Hf0.57La0.43O1.13N0.44 glass; ML-r²SCAN+rVV10 (remark: a learned potential made the glass); Young's modulus of elasticity 109 GPa
Nb2O5–Lu2O3 glass (76 mol% Nb2O5, 24 mol% Lu2O3); ML-r²SCAN+rVV10 (remark: a learned potential made the glass); Young's modulus of elasticity 76 GPa
La2O3–HfO2–TiO2–Nb2O5 glass (41.5 mol% La2O3, 31.1 mol% HfO2, 20.7 mol% TiO2, 6.7 mol% Nb2O5); ML-r²SCAN+rVV10 (remark: a learned potential made the glass); Young's modulus of elasticity 95 GPa
Si93N7 glass (density 2.399 g/cm³); ML-r²SCAN+rVV10 (remark: a learned potential made the glass); Young's modulus of elasticity 123 GPa
Si0.67B0.33O1.36N0.32 glass; ML-r²SCAN+rVV10 (remark: a learned potential made the glass); Young's modulus of elasticity 71 GPa
Ge7Sb43Te33S17 glass (at.%); ML-r²SCAN+rVV10 (remark: a learned potential made the glass); Young's modulus of elasticity 22.5 GPa
SiO2–B2O3–CaO glass (69.6 mol% SiO2, 26.6 mol% B2O3, 3.8 mol% CaO); ML-r²SCAN+rVV10 (remark: a learned potential made the glass); Young's modulus of elasticity 44.2 GPa
HfO2–Al2O3–Ta2O5 glass (75 mol% HfO2, 12.5 mol% Al2O3, 12.5 mol% Ta2O5); ML-r²SCAN+rVV10 (remark: a learned potential made the glass); Young's modulus of elasticity 141 GPa